# Neural-network predictions

Calculations on monoclinic CuInMn2O8 (space group C2/c) (temp. 300 K) with ML-r²SCAN yield a phonon frequency below which 90% of the heat is carried of 199 cm⁻¹. Calculations on rhombohedral NiSnO3 (space group R-3) (temp. 300 K) with ML-r²SCAN yield a phonon frequency below which 90% of the heat is carried of 158 cm⁻¹. With ML-r²SCAN, we obtain for cubic Ra2ZnMoO6 (space group Fm-3m) (temp. 300 K) a phonon frequency below which 90% of the heat is carried of 275 cm⁻¹. Calculations on ZnMn6O13 (space group R-3) (at 300 K) with ML-r²SCAN yield a phonon frequency below which 90% of the heat is carried of 196 cm⁻¹.